Estimates, from a fitted model

# ML-estimated linear thermal expansion coefficient [10⁻⁶/K]
NaMnO4: 34.5
V2SeS6: 15.0
ScSn: 13.5
BeOsF6 [No. 2]: 22.5
KBaBr3: 35.4
SrGa2GeGd6: 13.3
Ba3Tm2Se5Cl2: 14.5
Nd2.94Ca0.06GaO6: 9.8
Co0.57Mn0.43: 12.7
KSrBr3: 34.1
La5Ta3Te2O13: 9.8
Ba5Bi3: 18.8
Al1.002Fe0.003HO1.5S0.5: 10.0
SmNO4: 16.7
CaZn3S4: 8.9
LiScF4: 10.5
Nb3.88Ge0.12: 7.8
Al2Co3Ge3O12: 7.2
MnF4: 22.8
PPtMg [F-43m]: 11.7
Hf0.08Zr0.92C0.91: 6.9
Al1.002Fe0.003H0.9Na0.1O2: 9.6
YbNb4Se8: 11.5
Fe1.55Rh0.45: 10.3
LiZn3Si3IO12: 9.3
La2Pt2O7: 7.8
Na3CaH8Al: 22.6
Tm1.4Lu0.6O3 [No. 164]: 8.3
Mn3PN: 13.7
Mn2.9Sn0.1O4: 9.6
Cs2Cr2O7 [No. 15]: 28.9
Ca2K6S7O26: 27.1